According to ML-DFT-r2SCAN, Fe2Be in I4/mcm has a Young's modulus of 248 GPa. At the ML-DFT-r2SCAN level, the SrCa2MoO6 (011) surface in P-1, No. 2 shows a tensile surface stress averaged over directions of 0.07 N/m.